TlRb$_4$SbF$_{12}$ (space group P4/mmm, no. 123) by ML-r2SCAN+rVV10 -> electron effective mass in the ab plane 0.94 mₑ
Rh$_2$Ge$_3$Se$_3$ (space group R$\bar{3}$, no. 148) by ML-r2SCAN+rVV10 -> electron effective mass in the ab plane 1.03 mₑ